Machine-learning estimates, not calculations

When the Ir(001)/zircon-structured HfSiO4(101) interface is calculated with ML-r²SCAN+rVV10 (remark: this method failed a lab check: a work of adhesion's change between two substrates), the work of separation is 1.83 J/m².